Re in Mo at 400 K was studied in ML-DFT (r2SCAN), where its free energy of grain boundary segregation equals -0.37 eV.
Within ML-DFT (r2SCAN), Pb solute in Pd at 550 K is found to have a free energy of grain boundary segregation of -0.35 eV.
Within ML-DFT (r2SCAN), B solute in Al at 500 K is found to have a free energy of grain boundary segregation of -0.84 eV.
Within ML-DFT (r2SCAN), Hg solute in Cu at 850 K is found to have a free energy of grain boundary segregation of -0.51 eV.
Cd solute in Ta at 550 K was studied in ML-DFT (r2SCAN), where its free energy of grain boundary segregation equals -0.42 eV.
Cu solute in Ti at 650 K was studied in ML-DFT (r2SCAN), where its free energy of grain boundary segregation equals -0.41 eV.
As solute in Pt at 450 K was studied in ML-DFT (r2SCAN), where its free energy of grain boundary segregation equals -0.76 eV.
Within ML-DFT (r2SCAN), Zn in Ag at 500 K is found to have a free energy of grain boundary segregation of -0.14 eV.
H in Al at 450 K was studied in ML-DFT (r2SCAN), where its free energy of grain boundary segregation equals -0.21 eV.
Within ML-DFT (r2SCAN), Ca solute in Mo at 900 K is found to have a free energy of grain boundary segregation of -1.43 eV.
Ni solute in Ir at 700 K was studied in ML-DFT (r2SCAN), where its free energy of grain boundary segregation equals -0.22 eV.
Within ML-DFT (r2SCAN), Ga solute in Ru at 550 K is found to have a free energy of grain boundary segregation of -0.53 eV.
Within ML-DFT (r2SCAN), Mg solute in W at 400 K is found to have a free energy of grain boundary segregation of -0.85 eV.
Tc in Ag at 400 K was studied in ML-DFT (r2SCAN), where its free energy of grain boundary segregation equals -0.04 eV.
P solute in Ni at 550 K was studied in ML-DFT (r2SCAN), where its free energy of grain boundary segregation equals -1.05 eV.
Within ML-DFT (r2SCAN), Ru solute in Ta at 500 K is found to have a free energy of grain boundary segregation of -0.45 eV.
Within ML-DFT (r2SCAN), F solute in Ag at 800 K is found to have a free energy of grain boundary segregation of -0.59 eV.
Within ML-DFT (r2SCAN), O solute in Ti at 750 K is found to have a free energy of grain boundary segregation of -0.07 eV.
Within ML-DFT (r2SCAN), P solute in Al at 900 K is found to have a free energy of grain boundary segregation of -0.56 eV.
P in Rh at 600 K was studied in ML-DFT (r2SCAN), where its free energy of grain boundary segregation equals -1.48 eV.
Within ML-DFT (r2SCAN), Ir in Ti at 850 K is found to have a free energy of grain boundary segregation of -0.53 eV.
Within ML-DFT (r2SCAN), C solute in W at 500 K is found to have a free energy of grain boundary segregation of -2.85 eV.
Sr in Pt at 550 K was studied in ML-DFT (r2SCAN), where its free energy of grain boundary segregation equals -1.52 eV.
C solute in Al at 450 K was studied in ML-DFT (r2SCAN), where its free energy of grain boundary segregation equals -0.51 eV.